Estimated by a model fitted to DFT

crystal	symmetry	system	functional	result
baddeleyite-type HfO2	-	O interstitial beside Ba replacing a Hf atom	ML-estimated HSE06	neutral-state association energy 1.6 eV
HfZrO4	Pc	substitutional Se on the O site with one As atom in place of a host O atom as its nearest neighbour, an ordered alloy	estimated HSE06	neutral binding energy 0.7 eV
wurtzite GaN	-	one Si atom in place of a host N atom next to the Mn interstitial	ML-predicted HSE06	charge-neutral pair binding energy 2.2 eV
θ-Al2O3	C2/m	nearest-neighbour pair of the Al_i defect and interstitial Li	ML-predicted HSE06	pair binding energy for a Fermi level at mid-gap -1.18 eV
4H-SiC	P63mc	complex of substitutional beryllium on the silicon sublattice and fluorine on the silicon site	ML-HSE06	binding energy associated with Be_Si(-2) + F_Si(+1) → Be_Si–F_Si(-1) 1.64 eV
c-Si	-	Pd_Si-Si_i complex	ML-predicted HSE06	association energy for Pd_Si(0) + Si_i(0) → Pd_Si–Si_i(0) 2.47 eV
rutile TiO2	-	Cr_i-N_i pair	ML-estimated HSE06	stabilization energy of the pair in Cr_i(+3) + N_i(+2) → Cr_i–N_i(+5) -0.03 eV
zinc-blende GaAs	-	P at a site normally held by As directly beside the As vacancy	ML-predicted HSE06	binding energy (positive if they attract) (P_As(0) + v_As(+1) → P_As–v_As(+1)) 0.14 eV
rhombohedral LaAlO3	-	complex of an empty Al lattice site and substitutional In on the La site at nearest-neighbour separation	ML-estimated HSE06	neutral complex dissociation energy 0.36 eV
zinc-blende ZnS	-	Mo on Zn's site next to interstitial H	ML-HSE06	binding energy (positive if they attract) (Mo_Zn(+2) + H_i(+1) → Mo_Zn–H_i(+3)) -0.89 eV
hafnon (HfSiO4)	-	C on Hf's site next to Fe on Hf's site	estimated HSE06	pair binding energy at total charge +2 0.35 eV
low quartz (silica)	-	vanadium at an interstitial site next to F on the O site	estimated HSE	binding energy (positive if they attract) (F_O(0) + vanadium_i(+1) → F_O–vanadium_i(+1)) 2.1 eV
monoclinic ZrO2	-	Ge_Zr-Ni_i pair	ML-HSE06	energy released by the reaction Ge_Zr(0) + Ni_i(+2) → Ge_Zr–Ni_i(+2) 0.7 eV
B3 AlAs	-	Te on As's site next to interstitial N	estimated HSE06	binding energy (positive if they attract) (Te_As(+1) + N_i(0) → Te_As–N_i(+1)) 0.08 eV
β-Ga2O3	-	As_Ga-S_O pair	estimated HSE06	pair binding energy (As_Ga(+2) + S_O(0) → As_Ga–S_O(+2)) 0.15 eV
hexagonal GeO2	-	Lu replacing a Ge atom paired with a Mo atom occupying a Ge site	estimated HSE06	binding energy (positive if they attract) (Lu_Ge(-1) + Mo_Ge(+1) → Lu_Ge–Mo_Ge(0)) 1.13 eV
InGaZnO4	P2/m	extra, interstitial Li atom beside a S atom occupying an O site, an ordered alloy	ML-estimated HSE06	association energy for S_O(+4) + Li_i(+1) → S_O–Li_i(+5) -1.04 eV
wurtzite AlN	P63mc	Fe on Al's site next to Lu on Al's site	surrogate HSE06	binding energy for Fe_Al(0) + Lu_Al(0) → Fe_Al–Lu_Al(0) 0.09 eV
molybdenite (MoS2)	P63/mmc	In on Mo's site next to interstitial Li	ML-predicted HSE06	E_B (neutral) 1.91 eV